Machine-learning estimates, not calculations

1. ThOS (001) (P4/nmm)/AgAlS2 (101) (I-42d) interface: ML-estimated r2SCAN+rVV10 work of separation 0.6 J/m²
2. Ti(0001) on MgO(110) (rock salt structure): ML-estimated r2SCAN+rVV10 (remark: this method failed a lab check: a work of adhesion's change between two substrates) work of separation 2.77 J/m²
3. R-3m PdCoO2(01-15) on P4/mmm NbIr(100): ML-estimated r2SCAN+rVV10 work of separation 4.1 J/m²
4. P-3m1 Ti2O(10-10) on Im-3m Li(100): ML-estimated r2SCAN+rVV10 work of separation 1.91 J/m²
5. ThN (100) (Fm-3m)/TiSb2 (110) (I4/mcm) interface: ML-estimated r2SCAN+rVV10 work of separation 1.63 J/m²
6. Fm-3m Ir(111) on P-3m1 Ge2As2Te5(0001): ML-estimated r2SCAN+rVV10 (remark: this method failed a lab check: work of separation) work of separation 1.74 J/m²
7. Fd-3m HfMo2(100) on I-4 Cu2ZnSnS4(100): ML-estimated r2SCAN+rVV10 (remark: this method failed a lab check: work of separation) work of separation 3.88 J/m²
8. Ga (010)/Ti2N (101): ML-estimated r2SCAN+rVV10 (remark: this method has passed no lab check, and failed one on pairs that react) work of separation 2.64 J/m²
9. Pnnm CaBr2(110) on P21/c LaTaO4(001): ML-estimated r2SCAN+rVV10 work of separation 0.6 J/m²
10. Co2MnAl (111) (Fm-3m)/NiAl (110) (Pm-3m) interface: ML-estimated r2SCAN+rVV10 work of separation 3.69 J/m²
11. LaPd3 (110) (Pm-3m)/CuAu (001) (P4/mmm) interface: ML-estimated r2SCAN+rVV10 work of separation 3.51 J/m²
12. Cu3Sn (100) (Pmmn)/Co2MnSi (110) (Fm-3m) interface: ML-estimated r2SCAN+rVV10 work of separation 3.08 J/m²